Surrogate-model predictions

ZnTe (space group F-43m), He interstitial with charge 0, zinc-blende / ML-predicted HSE06 / migration barrier: 0.6 eV
wurtzite GaN, complex of beryllium on the gallium site and rhenium at a gallium site / ML-predicted HSE06 / binding energy at E_F = mid-gap: 1.05 eV